crystal	functional	remark	E-modulus [GPa]
amorphous Ag29Te45Se26	ML-r²SCAN+rVV10	a learned potential made the glass	31
melt-quenched amorphous Al24.8La8.4Sc6.8O60	ML-r²SCAN+rVV10	a learned potential made the glass	116
amorphous Zn72Bi15Ga13 oxide	ML-r²SCAN+rVV10	a learned potential made the glass	76
melt-quenched amorphous silicon-tellurium-selenium (19 at.% Si, 15 at.% Te and 66 at.% Se)	ML-r²SCAN+rVV10	a learned potential made the glass	13
melt-quenched amorphous Hf33.4Al5.4O33.6N27.5	ML-r²SCAN+rVV10	a learned potential made the glass	167
melt-quenched amorphous Si15.8Mg13.4Al8.7B1.6O60.5	ML-r²SCAN+rVV10	a learned potential made the glass	97
melt-quenched amorphous P26.8Si6.6Ca1.4O32.6N32.6	ML-r²SCAN+rVV10	a learned potential made the glass	123
melt-quenched amorphous Sn16Ti8.7Si8.7O66.7	ML-r²SCAN+rVV10	a learned potential made the glass	100
amorphous Ga52Zn25W23 oxide	ML-r²SCAN+rVV10	a learned potential made the glass	68
amorphous iron-cobalt-zirconium (56 at.% Fe, 23 at.% Co and 21 at.% Zr)	ML-r2SCAN	a learned potential made the glass; the modulus is about 15% above a fully relaxed glass's	125
melt-quenched amorphous B39.7Pb7.6O24.3N28.5	ML-r²SCAN+rVV10	a learned potential made the glass	73
melt-quenched amorphous Si27.1Y5.3Mg2.8O64.9	ML-r²SCAN+rVV10	a learned potential made the glass	74